{"compound": "Ta4Se9", "space_group": "Cm", "system": "(11-1) surface", "method": "ML-r2SCAN", "surface energy [J/m2]": 0.15}
{"compound": "LuVO4", "space_group": "I41/a", "system": "(101) surface", "method": "ML-r2SCAN", "surface energy [J/m2]": 1.21}
{"compound": "manganese metavanadate", "space_group": "I4/mmm", "system": "(110) face", "method": "ML-r2SCAN", "surface energy [J/m2]": 0.38}
{"compound": "strontium titanium niobium oxide Sr4TiNb3O12", "space_group": "Im-3m", "system": "(100) face", "method": "ML-PBEsol", "surface energy [J/m2]": 1.30}
{"compound": "palladium silicide", "space_group": "I4/mmm", "system": "(100) face", "method": "ML-r2SCAN", "surface energy [J/m2]": 1.31}
{"compound": "intermetallic Sr3Cd11", "space_group": "Immm", "system": "(001) face", "method": "ML-r2SCAN+rVV10", "surface energy [J/m2]": 0.81}
{"compound": "Nb3Te", "space_group": "P-3", "system": "(0001) surface", "method": "ML-r2SCAN", "surface energy [J/m2]": 1.19}
{"compound": "Pd6Co9Mn3Mg2Y9", "space_group": "C2/m", "system": "(111) face", "method": "ML-r2SCAN", "surface energy [J/m2]": 1.48}
{"compound": "ScZr4N4", "space_group": "I4/m", "system": "(100) surface", "method": "ML-r2SCAN", "surface energy [J/m2]": 1.91}
{"compound": "GeGa", "space_group": "Fd-3m", "system": "(331) face", "method": "ML-r2SCAN", "surface energy [J/m2]": 0.78}
{"compound": "calcium cadmium hafnium sulfide CaCdHfS4", "space_group": "P4_122", "system": "(112) face", "method": "ML-r2SCAN+rVV10", "surface energy [J/m2]": 0.76}
{"compound": "calcium indium aluminum germanide Ca3In4Al2Ge6", "space_group": "C2/c", "system": "(100) face", "method": "ML-r2SCAN", "surface energy [J/m2]": 0.63}
{"compound": "Hf4Rh3Zn", "space_group": "I4/mmm", "system": "(100) surface", "method": "ML-r2SCAN", "surface energy [J/m2]": 1.75}
{"compound": "intermetallic In6Ga7", "space_group": "R-3m", "system": "(0001) face", "method": "ML-r2SCAN", "surface energy [J/m2]": 0.36}
{"compound": "HgMgSeS", "space_group": "R3m", "system": "(11-20) face", "method": "ML-r2SCAN+rVV10", "surface energy [J/m2]": 0.47}
{"compound": "chromium manganese germanide Cr7MnGe16", "space_group": "P4/mmm", "system": "(201) face", "method": "ML-r2SCAN", "surface energy [J/m2]": 1.05}
{"compound": "ordered Zr0.25Ti0.75As", "space_group": "P3m1", "system": "(01-14) face", "method": "ML-r2SCAN", "surface energy [J/m2]": 1.24}
{"compound": "Bi2In3Mg18Li3O27", "space_group": "P2", "system": "(10-1) face", "method": "ML-r2SCAN", "surface energy [J/m2]": 0.84}
{"compound": "sodium palladium boride NaPd3B", "space_group": "Pm-3m", "system": "(111) face", "method": "ML-r2SCAN", "surface energy [J/m2]": 1.32}
{"compound": "sodium barium rhodium sulfide NaBaRhS3", "space_group": "C2/m", "system": "(111) face", "method": "ML-r2SCAN+rVV10", "surface energy [J/m2]": 0.66}
{"compound": "rhodium magnesium carbide Rh3MgC", "space_group": "Pm-3m", "system": "(111) face", "method": "ML-PBEsol", "surface energy [J/m2]": 2.17}
{"compound": "intermetallic WMn7", "space_group": "P-6m2", "system": "(30-31) face", "method": "ML-r2SCAN", "surface energy [J/m2]": 2.01}
{"compound": "Ti3NbZn8", "space_group": "P3m1", "system": "(11-20) surface", "method": "ML-r2SCAN", "surface energy [J/m2]": 1.84}
{"compound": "calcium nickel iron silicide Ca2NiFe2Si3", "space_group": "P3m1", "system": "(01-11) face", "method": "ML-PBEsol", "surface energy [J/m2]": 1.38}
{"compound": "Si24N31H", "space_group": "R3m", "system": "(11-23) face", "method": "ML-r2SCAN", "surface energy [J/m2]": 2.75}
{"compound": "FeNi5", "space_group": "Cmmm", "system": "(001) surface", "method": "ML-r2SCAN", "surface energy [J/m2]": 2.61}
{"compound": "copper monofluorophosphate", "space_group": "P-1", "system": "(110) face", "method": "ML-r2SCAN", "surface energy [J/m2]": 0.29}
{"compound": "intermetallic MgV7Cu3Pb2", "space_group": "Pmma", "system": "(001) face", "method": "ML-r2SCAN", "surface energy [J/m2]": 0.35}
{"compound": "Ir2SiTe3", "space_group": "P2_1", "system": "(001) face", "method": "ML-r2SCAN+rVV10", "surface energy [J/m2]": 1.11}
{"compound": "hafnium titanium nitride HfTi2N3", "space_group": "I4/mmm", "system": "(103) face", "method": "ML-r2SCAN", "surface energy [J/m2]": 1.71}
{"compound": "intermetallic UTa2Al20", "space_group": "Fd-3m", "system": "(110) face", "method": "ML-r2SCAN", "surface energy [J/m2]": 1.37}
{"compound": "Sr4SiN4", "space_group": "P-1", "system": "(001) face", "method": "ML-r2SCAN", "surface energy [J/m2]": 0.79}